Surrogate-model predictions for known or invented materials (not calculations).

We ran ML-HSE06+SOC on AlAs0.4375Sb0.5625/GaAs0.5625Sb0.4375 on GaAs(001) (remark: this method failed a lab check) and found that its electron barrier from the first layer into the second is 0.2 eV.

We ran ML-HSE06+SOC on HgZnSe (Hg fraction 0.5625)/Al0.6875Ga0.3125As0.75Sb0.25, coherently strained to (110)-oriented InP (remark: this method failed a lab check) and found that its electron barrier from the first layer into the second is 1.3 eV.